Output of a DFT surrogate for known or invented materials (not first-principles results):

We ran ML-r²SCAN+rVV10 with HSE06 band edges on Os(0001) on top of SrMoO₄(001) and found that its electron Schottky barrier is 1.2 eV. We ran ML-r²SCAN+rVV10 with HSE06 band edges on Cu(001) on top of LaOBr(001) and found that its electron Schottky barrier is 1.3 eV. When Re(0001) on top of BaO-terminated BaZrO₃(001) is calculated with ML-r²SCAN+rVV10 with HSE06 band edges, the electron Schottky barrier is 1.5 eV. We ran ML-r²SCAN+rVV10 with HSE06 band edges on Ir(001) on top of NaF(110) and found that its electron Schottky barrier is 4.0 eV. When CuAu(101) on top of MgO(001) is calculated with ML-r²SCAN+rVV10 with HSE06 band edges, the electron Schottky barrier is 4.1 eV. When Cu(001) on KBr(001) (rock salt structure) is calculated with ML-r²SCAN+rVV10 with HSE06 band edges, the electron Schottky barrier is 2.1 eV. When CuPd(110) on top of Y₂Si₂O₇(110) is calculated with ML-r²SCAN+rVV10 with HSE06 band edges, the electron Schottky barrier is 2.9 eV. When In(101) on top of β-silicon nitride-structured Si₃N₄(0001) is calculated with ML-r²SCAN+rVV10 with HSE06 band edges, the electron Schottky barrier is 3.7 eV. We ran ML-r²SCAN+rVV10 with HSE06 band edges on Bi(0001) on In2O3(0001) (corundum structure) and found that its electron Schottky barrier is 0.0 eV. When Co(0001) on top of YAlO₃(100) is calculated with ML-r²SCAN+rVV10 with HSE06 band edges, the electron Schottky barrier is 3.3 eV. When Os(0001) on NaF(001) (rock salt structure) is calculated with ML-r²SCAN+rVV10 with HSE06 band edges, the electron Schottky barrier is 4.8 eV. When Bi(0001) on top of CaWO₄(001) is calculated with ML-r²SCAN+rVV10 with HSE06 band edges, the electron Schottky barrier is 1.2 eV. We ran ML-r²SCAN+rVV10 with HSE06 band edges on Pt(001) on top of Y₂O₃(110) and found that its electron Schottky barrier is 3.0 eV. When Pt(001) on ScN(001) (rock salt structure) is calculated with ML-r²SCAN+rVV10 with HSE06 band edges, the electron Schottky barrier is 0.1 eV. When NiAl(110) on top of Sn-terminated CaSnO₃(010) is calculated with ML-r²SCAN+rVV10 with HSE06 band edges, the electron Schottky barrier is 1.1 eV. When Sr(111) on Si3N4(0001) (β-silicon nitride structure) is calculated with ML-r²SCAN+rVV10 with HSE06 band edges, the electron Schottky barrier is 3.2 eV. We ran ML-r²SCAN+rVV10 with HSE06 band edges on W(110) on Ga2O3(100) (β-gallia structure) and found that its electron Schottky barrier is 0.3 eV. We ran ML-r²SCAN+rVV10 with HSE06 band edges on Ta(110) on top of LiNbO₃(112̄0) and found that its electron Schottky barrier is 0.8 eV. When Ir(111) on top of KMgF₃(110) is calculated with ML-r²SCAN+rVV10 with HSE06 band edges, the electron Schottky barrier is 4.1 eV. We ran ML-r²SCAN+rVV10 with HSE06 band edges on Sb(0001) on SnO2(101) (rutile structure) and found that its electron Schottky barrier is -0.2 eV. When Fe(110) on top of SnO₂(100) is calculated with ML-r²SCAN+rVV10 with HSE06 band edges, the electron Schottky barrier is -0.4 eV. We ran ML-r²SCAN+rVV10 with HSE06 band edges on Os(0001) on top of MgGa₂O₄(001) and found that its electron Schottky barrier is 1.8 eV. When Au(001) on top of Y₂Si₂O₇(110) is calculated with ML-r²SCAN+rVV10 with HSE06 band edges, the electron Schottky barrier is 3.2 eV. When Bi(0001) on Y2SiO5(−111) (X2 oxyorthosilicate structure) is calculated with ML-r²SCAN+rVV10 with HSE06 band edges, the electron Schottky barrier is 3.3 eV.